Estimated by a model fitted to DFT

CoAl(110)/BaF2(111) by ML-estimated r2SCAN+rVV10 (remark: this method failed a lab check: a work of adhesion's change between two substrates) => ideal work of separation (W_sep) 0.56 J m⁻²
half-Heusler VFeSb(110)/cubic K2PtCl6(110) by ML-estimated r2SCAN+rVV10 => separation work 1.5 J m⁻²
CsCl-type PrCd(111)/orthorhombic W2C(010) by ML-estimated r2SCAN+rVV10 => separation work 3.57 J m⁻²
MAX-phase Ti2AlN(0001)/orthorhombic Fe3C(010) by ML-estimated r2SCAN+rVV10 => separation work 4.87 J m⁻²
CoAl(110) on Mo2N(101) (anti-anatase structure) by ML-estimated r2SCAN+rVV10 (remark: this method has passed no lab check, and failed one on pairs that react) => ideal work of separation (W_sep) 3.48 J m⁻²
trigonal Co2AlSi2(11-20)/hexagonal LaZn5(11-21) by ML-estimated r2SCAN+rVV10 => separation work 2.56 J m⁻²
monoclinic MoO2(100)/rhombohedral Bi3Se4(0001) by ML-estimated r2SCAN+rVV10 => separation work 0.71 J m⁻²
tetragonal FeNi(001)/hexagonal Zr(10-11) by ML-estimated r2SCAN+rVV10 => separation work 3.77 J m⁻²
cubic TiN(100)/β-KBiS2(10-14) by ML-estimated r2SCAN+rVV10 (remark: this method failed a lab check: work of separation) => separation work 0.94 J m⁻²
Pnma BaI2(001) on P21/m HfS3(001) by ML-estimated r2SCAN+rVV10 => separation work 0.23 J m⁻²
cubic CuI(100)/cubic PbS(100) by ML-estimated r2SCAN+rVV10 => separation work 0.47 J m⁻²
hexagonal Zr(0001)/tetragonal ZrH2(101) by ML-estimated r2SCAN+rVV10 => separation work 2.73 J m⁻²
zircon-type CaCrO4(100)/α-ThSiO4(100) by ML-estimated r2SCAN+rVV10 => separation work 1.5 J m⁻²
orthorhombic BaCO3(001)/rhombohedral Ba3Nb2O8(01-12) by ML-estimated r2SCAN+rVV10 => separation work 0.71 J m⁻²
P-43m Cu3TaTe4(100) on F-43m InP(100) by ML-estimated r2SCAN+rVV10 => separation work 0.98 J m⁻²
wurtzite-derived Mg2PN3(100)/orthorhombic BeSiN2(100) by ML-estimated r2SCAN+rVV10 => separation work 2.27 J m⁻²
P6/mmm HfB2(0001) on Fm-3m Cs2GeF6(111) by ML-estimated r2SCAN+rVV10 (remark: this method failed a lab check: work of separation) => separation work 2.03 J m⁻²
cubic YPt3(110)/orthorhombic CaZrO3(010) by ML-estimated r2SCAN+rVV10 (remark: this method failed a lab check: work of separation) => separation work 1.78 J m⁻²
WC-type MoP(10-10)/cubic LaPb3(110) by ML-estimated r2SCAN+rVV10 => separation work 1.85 J m⁻²
cubic VN(100)/cubic BaMoO3(110) by ML-estimated r2SCAN+rVV10 => separation work 1.23 J m⁻²
R-3c IrF3(10-11) on P42/mmc PtS(110) by ML-estimated r2SCAN+rVV10 => separation work 1.49 J m⁻²
tetragonal Cu2WS4(001)/tetragonal ZnGa2Se4(100) by ML-estimated r2SCAN+rVV10 => separation work 0.19 J m⁻²
tetragonal MoO2(101)/hexagonal Co(10-10) by ML-estimated r2SCAN+rVV10 => separation work 2.16 J m⁻²
tetragonal VNi3(101)/rhombohedral NaYS2(0001) by ML-estimated r2SCAN+rVV10 (remark: this method failed a lab check: work of separation) => separation work 0.78 J m⁻²
Ba(110) on TiSi2(001) (C54 structure) by ML-estimated r2SCAN+rVV10 (remark: this method has passed no lab check, and failed one on pairs that react) => ideal work of separation (W_sep) 1.63 J m⁻²
Cu(111)/GaN(10−10) by ML-estimated r2SCAN+rVV10 (remark: this method failed its lab check) => ideal work of separation (W_sep) 1.95 J m⁻²
orthorhombic ScSi(001)/TiSi2(111) [Fddd] by ML-estimated r2SCAN+rVV10 => separation work 2.24 J m⁻²
hexagonal MgB2(0001)/cubic CdS(111)A by ML-estimated r2SCAN+rVV10 (remark: this method failed a lab check: work of separation) => separation work 1.25 J m⁻²
P6/mmm ZrB2(0001) on I4/mcm Ni2B(211) by ML-estimated r2SCAN+rVV10 => separation work 5.09 J m⁻²
hexagonal Ti(10-10)/trigonal La2O3(01-11) by ML-estimated r2SCAN+rVV10 (remark: this method failed a lab check: work of separation) => separation work 1.99 J m⁻²
P63/mmc AuSn(0001) on P4/mbm Hf3Si2(110) by ML-estimated r2SCAN+rVV10 => separation work 3.62 J m⁻²
tetragonal CoGa3(111)/cubic PbSe(111) by ML-estimated r2SCAN+rVV10 (remark: this method failed a lab check: work of separation) => separation work 0.93 J m⁻²